formula & functional & remark & valence band step from the second layer to the first layer [eV] \\
\hline
GaP/Ga$_{0.625}$Al$_{0.375}$As interface, (110) orientation, at the in-plane lattice constant of GaAs & ML-HSE06 with spin–orbit coupling & this method failed a lab check & -0.12 \\
In$_{0.625}$Al$_{0.3125}$Ga$_{0.0625}$P/Al$_{0.5}$Ga$_{0.5}$As$_{0.75}$P$_{0.25}$ interface, (001) orientation, at the in-plane lattice constant of GaAs & ML-HSE06 with spin–orbit coupling & this method failed a lab check & -0.24 \\
Al0.375Ga0.625As0.6875Sb0.3125/In0.5625Al0.4375As0.5P0.5 on InP(001) & ML-HSE06 with spin–orbit coupling & this method failed a lab check & 0.56 \\
Mg$_{0.875}$Cd$_{0.125}$S/Ga$_{0.875}$In$_{0.125}$As interface, (001) orientation, at the in-plane lattice constant of GaAs & ML-HSE06 with spin–orbit coupling & this method failed a lab check & -2.32 \\
In0.3125Ga0.6875As/InP on InP(110) & ML-HSE06 with spin–orbit coupling & this method failed a lab check & 0.51 \\
Cd$_{0.125}$Zn$_{0.875}$Se/GaAs interface, (001) orientation, at the in-plane lattice constant of Zn$_{0.875}$Cd$_{0.125}$Se & ML-HSE06 with spin–orbit coupling & this method failed a lab check & -0.90 \\
In$_{0.6875}$Al$_{0.125}$Ga$_{0.1875}$As$_{0.875}$Sb$_{0.125}$/Ga$_{0.625}$In$_{0.375}$As interface, (001) orientation, at the in-plane lattice constant of InAs$_{0.8125}$Sb$_{0.1875}$ & ML-HSE06 with spin–orbit coupling & this method failed a lab check & -0.11 \\
Ga$_{0.4375}$Al$_{0.5625}$As/AlP interface, (001) orientation, at the in-plane lattice constant of GaAs & ML-HSE06 with spin–orbit coupling & this method failed a lab check & 0.61 \\
Ga$_{0.1875}$Al$_{0.8125}$P/GaP$_{0.6875}$As$_{0.3125}$ interface, (001) orientation, at the in-plane lattice constant of GaAs & ML-HSE06 with spin–orbit coupling & this method failed a lab check & -0.61 \\
Al$_{0.125}$In$_{0.875}$As/In$_{0.1875}$Al$_{0.8125}$As$_{0.6875}$Sb$_{0.3125}$ interface, (001) orientation, at the in-plane lattice constant of InAs & ML-HSE06 with spin–orbit coupling & this method failed a lab check & -0.08 \\
Sn$_{0.09375}$Ge$_{0.90625}$/Ge$_{0.25}$Si$_{0.75}$ interface, (110) orientation, at the in-plane lattice constant of Si & ML-HSE06 with spin–orbit coupling & this method failed a lab check & 1.03 \\
In0.6875Ga0.3125As0.75P0.25/In0.75Al0.25As on InP(001) & ML-HSE06 with spin–orbit coupling & this method failed a lab check & -0.01 \\